Approximate values from a learned model (not first-principles results):

- Fm-3m Au(110) on Fm-3m KBr(100): ML-r²SCAN+rVV10 with HSE06 band edges (remark: this method failed a lab check) n-type SBH 2.59 eV
- Fe3Ru2Sr (space group Immm): ML-DFT-r2SCAN plasma frequency 2.76 eV
- Li5MgLa6 (space group Cmmm): ML-DFT-r2SCAN plasma frequency 2.39 eV
- Mo3Si (111)/CoAl2O4 (100) contact, fit 2: ML-r²SCAN+rVV10 with HSE06 band edges (remark: this method failed a lab check) n-type SBH 2.75 eV
- Zn (10-10) contact to 1L PtSe2: ML-r²SCAN+rVV10 work of adhesion W_adh for rigid separation 0.50 J/m2
- Ru2HfGe (space group Fm-3m), (110) surface: ML-DFT-r2SCAN γ_surf 2.29 J/m2
- AlHf6(0001) surface (space group P-31m): ML-DFT-r2SCAN WF 4.29 eV
- melt-quenched amorphous Ti0.37B0.34Al0.29O1.69: ML-r²SCAN+rVV10 (remark: a learned potential made the glass) density 3.03 g/cm3
- Mg25GeSe27 (space group Imm2): ML-DFT-HSE06 estimated band gap 1.44 eV
- amorphous Hf0.7Si0.3O2 on Si: ML-r²SCAN with hybrid band edges (remark: a learned potential made the glass; this method failed a lab check) conduction-band edge of Hf0.7Si0.3O2 above that of Si 1.76 eV
- BaSnHgSe3 (space group Cm): ML-GW (G0W0 from HSE06) estimated band gap 1.85 eV
- HgTlAs (space group P63mc), Hg_As–As_Hg double antisite, charge: 0: ML-DFT-r2SCAN energy required to interchange two atoms on nearby lattice sites 0.93 eV
- PdCa4Ba (space group Pmma): ML-DFT-r2SCAN K_0 17.4 GPa
- melt-quenched amorphous Se0.8As0.15Te0.05: ML-r²SCAN+rVV10 (remark: a learned potential made the glass) Young's modulus 12.9 GPa
- CrSb (0001)/Lu2O3 (110) contact: ML-r²SCAN+rVV10 with HSE06 band edges (remark: this method failed a lab check) n-type SBH 1.50 eV
- NaCa3Si8 (space group R-3m), (0001) surface: ML-RPBE ΔE_H (RPBE) -0.21 eV
- In0.3125Al0.3125Ga0.375Sb/In0.375Al0.625As0.5Sb0.5 heterojunction grown on InP(001): ML-HSE06 with spin–orbit coupling (remark: this method failed a lab check) conduction-band edge of In0.375Al0.625As0.5Sb0.5 above that of In0.3125Al0.3125Ga0.375Sb 0.07 eV
- Cd2Zn4BeSeS6 (space group Pnma): ML-r²SCAN+rVV10 isotopically pure average lattice thermal conductivity at 300 K (r2SCAN, BTE) 6.5 W/(m K)
- MgGeAs2 (001)/InP (110) stack: ML-r²SCAN+rVV10 with HSE06 band edges valence-band edge of MgGeAs2 above that of InP 0.31 eV
- Ba0.5Sr0.5ZrO3/Ba0.5Pb0.5TiO3 heterojunction grown on CaTiO3(001): an ML model of a dielectric-dependent hybrid with spin–orbit coupling (remark: this method failed a lab check) conduction-band edge of Ba0.5Pb0.5TiO3 above that of Ba0.5Sr0.5ZrO3 -1.58 eV
- c-boron nitride, sulfur incorporated on the nitrogen sublattice: ML-DD-RSH-CAM (remark: further charges may be stable) ε(1-/0) − E_v 6.50 eV
- Cu (111)/rock salt-type KBr (110) stack: ML-r²SCAN+rVV10 with HSE06 band edges n-type SBH 2.30 eV
- CrFe2 (space group P-3m1), (10-12) surface: ML-DFT-r2SCAN WF 4.18 eV
- YLiO2 (space group R-3m): ML-DFT-r2SCAN estimated band gap 4.90 eV
- Sc2PuRbKS6 (space group R3): ML-DFT-r2SCAN average electron effective mass 13.8 m0
- melt-quenched amorphous silicon lanthanum oxynitride (Si0.91La0.09O1.496N0.306): ML-DFT-r2SCAN (remark: a learned potential made the glass) static relative permittivity 6.15
- SiGe (87.5% Ge)/SiGe (25% Ge) heterojunction grown on GaAs(110): ML-HSE06 with spin–orbit coupling (remark: this method failed a lab check) valence-band edge of Si0.125Ge0.875 above that of Si0.75Ge0.25 0.38 eV
- cubic TaN (100)/KCuO2 (110): ML-r²SCAN+rVV10 (remark: this method failed a lab check) work of separation 2.97 J/m2
- Zr12Sb3AsN12 (space group P63/mcm): ML-DFT-r2SCAN shear modulus μ 69 GPa
- Ge3MoO6 (space group P-31c), (0001) surface, from the bulk band edges: ML-DFT-HSE06 ionization energy 5.90 eV
- melt-quenched amorphous Se0.43B0.25Sb0.16Te0.16: ML-DFT-r2SCAN (remark: a learned potential made the glass) static relative permittivity 14.7
- Pnma IrGe(001) on P21/c ZrO2(110): ML-r²SCAN+rVV10 with HSE06 band edges (remark: this method failed a lab check) n-type SBH 1.67 eV